Q: What does ML-r²SCAN give for the (11-22) face of Mg15Ga [P-6m2]?
A: The surface energy σ is 0.7 J m-2.

Q: What does ML-r²SCAN give for the (112) face of Mn2CuGe [P4/mmm]?
A: The surface energy σ is 1.3 J m-2.

Task: estimate the ML-r²SCAN result for the (0001) face of GePtGa [P63/mmc].
Answer: surface energy σ 0.9 J m-2

Q: What does ML-r²SCAN+rVV10 give for the (001) face of CuAlTeSe [P2221]?
A: The surface energy σ is 0.5 J m-2.

Task: estimate the ML-r²SCAN result for the (111) surface of HfSe6Bi [Fm-3m].
Answer: surface energy σ 0.1 J m-2

Task: estimate the ML-r²SCAN result for the (001) face of La4CoAu2 [C2/m].
Answer: surface energy σ 0.7 J m-2

Task: estimate the ML-r²SCAN result for the (10-10) face of Ta2GeC [P63/mmc].
Answer: surface energy σ 2.0 J m-2

Q: What does ML-r²SCAN+rVV10 give for the (0001) face of ordered Mg0.2Cd0.8Se [R3m]?
A: The surface energy σ is 0.6 J m-2.

Task: estimate the ML-r²SCAN result for the (310) face of SnPdAs2 [Cmcm].
Answer: surface energy σ 0.5 J m-2

Q: What does ML-r²SCAN+rVV10 give for the (02-21) face of NiSb15Bi16Te48 [R3]?
A: The surface energy σ is 0.4 J m-2.

Task: estimate the ML-r²SCAN result for the (100) face of Nd2HgO4 [Fd-3m].
Answer: surface energy σ 0.8 J m-2

Task: estimate the ML-r²SCAN result for the (20-1) face of Sr3AgSn3 [C2/m].
Answer: surface energy σ 0.5 J m-2

Q: What does ML-r²SCAN give for the (101) surface of La2YTaO7 [Cmcm]?
A: The surface energy σ is 1.0 J m-2.

Q: What does ML-r²SCAN+rVV10 give for the (100) face of AgCo5Se8 [Cm]?
A: The surface energy σ is 0.7 J m-2.

Task: estimate the ML-r²SCAN result for the (111) surface of LiSr2Fe2N3 [C2/c].
Answer: surface energy σ 0.9 J m-2

Task: estimate the ML-r²SCAN result for the (011) face of C14H11ErN2O11 [P-1].
Answer: surface energy σ 0.2 J m-2

Q: What does ML-r²SCAN give for the (110) face of CaAl2O4 [Pna21]?
A: The surface energy σ is 1.5 J m-2.

Q: What does ML-r²SCAN give for the (010) face of Y4In6BiO7 [Imm2]?
A: The surface energy σ is 0.5 J m-2.

Task: estimate the ML-r²SCAN result for the (110) surface of HoAu [Pm-3m].
Answer: surface energy σ 1.1 J m-2

Q: What does ML-r²SCAN give for the (01-11) face of ScTi3N4 [P-3m1]?
A: The surface energy σ is 2.1 J m-2.

Task: estimate the ML-r²SCAN result for the (010) face of AgMg26S26At [Cm].
Answer: surface energy σ 0.6 J m-2

Task: estimate the ML-r²SCAN result for the (0001) face of TiSbPoO6 [P312].
Answer: surface energy σ 0.3 J m-2

Q: What does ML-r²SCAN give for the (112) face of TaW2B [Cmcm]?
A: The surface energy σ is 3.7 J m-2.

Q: What does ML-r²SCAN give for the (130) face of Na3MoN3 [Cmcm]?
A: The surface energy σ is 0.7 J m-2.

Q: What does ML-r²SCAN give for the (001) face of YbSi3 [I4/mmm]?
A: The surface energy σ is 1.1 J m-2.

Q: What does ML-r²SCAN give for the (001) face of Zr6Sb2N [Amm2]?
A: The surface energy σ is 1.5 J m-2.

Q: What does ML-r²SCAN give for the (111) surface of MnTaO4 [P-1]?
A: The surface energy σ is 0.9 J m-2.

Task: estimate the ML-PBEsol result for the (0001) surface of Sc8Pt2N7 [P-3m1].
Answer: surface energy σ 1.1 J m-2

Task: estimate the ML-r²SCAN+rVV10 result for the (12-31) face of Sr3Al3P7 [P-3m1].
Answer: surface energy σ 0.8 J m-2

Q: What does ML-r²SCAN+rVV10 give for the (31-1) face of Pt3RhBi [Cm]?
A: The surface energy σ is 1.5 J m-2.

Task: estimate the ML-PBEsol result for the (001) surface of Ba8Bi6O21 [P-1].
Answer: surface energy σ 0.6 J m-2

Q: What does ML-r²SCAN give for the (101) face of Hf2ZrPd4P4 [Pm]?
A: The surface energy σ is 1.4 J m-2.